Output of a DFT surrogate for known or invented materials (not simulated directly)

Calculations on Sr3Lu2BiAs2O13 (space group I41/amd) with ML-r2SCAN meta-GGA yield a bandgap (r2SCAN, SOC not included) of 0.45 eV. Calculations on S13H14O5 (space group P21) with ML-r2SCAN meta-GGA yield a bandgap (r2SCAN, SOC not included) of 2.93 eV. Calculations on LaAl(BO3)2 (space group C2) with ML-r2SCAN meta-GGA yield a bandgap (r2SCAN, SOC not included) of 5.38 eV. With ML-r2SCAN meta-GGA, we obtain for OsBeSi (space group I4mm) a bandgap (r2SCAN, SOC not included) of 0.77 eV. Calculations on Ac3H5ClN2O (space group P21/c) with ML-r2SCAN meta-GGA yield a bandgap (r2SCAN, SOC not included) of 2.38 eV. With ML-r2SCAN meta-GGA, we obtain for Rb2Na3ScO4 (space group Pnnm) a bandgap (r2SCAN, SOC not included) of 3.18 eV. Calculations on Ca3Nb2P4O18 (space group Cmc21) with ML-r2SCAN meta-GGA yield a bandgap (r2SCAN, SOC not included) of 3.31 eV. With ML-r2SCAN meta-GGA, we obtain for Tl2SeI2Br4 (space group I4/m) a bandgap (r2SCAN, SOC not included) of 1.57 eV. With ML-r2SCAN meta-GGA, we obtain for GaTaO4 (space group I-4) a bandgap (r2SCAN, SOC not included) of 5.45 eV. Calculations on C2H8AsNO3 (space group P21) with ML-r2SCAN meta-GGA yield a bandgap (r2SCAN, SOC not included) of 4.52 eV. Calculations on BaSnGeO5 (space group C2/c) with ML-r2SCAN meta-GGA yield a bandgap (r2SCAN, SOC not included) of 3.03 eV. Calculations on NdAgCdAs2 (space group P3m1) with ML-r2SCAN meta-GGA (remark: 4f levels left out) yield a bandgap (r2SCAN, SOC not included) of 0.60 eV. Calculations on Cs2CaCe2S6 (space group P1) with ML-r2SCAN meta-GGA yield a bandgap (r2SCAN, SOC not included) of 1.33 eV. Calculations on CsB12H12 (space group P31c) with ML-r2SCAN meta-GGA yield a bandgap (r2SCAN, SOC not included) of 6.10 eV. With ML-r2SCAN meta-GGA, we obtain for ZnInAlTe2Se2 (space group C2) a bandgap (r2SCAN, SOC not included) of 1.58 eV. Calculations on K3Y(AsO4)2 (space group P-3m1) with ML-r2SCAN meta-GGA yield a bandgap (r2SCAN, SOC not included) of 4.82 eV.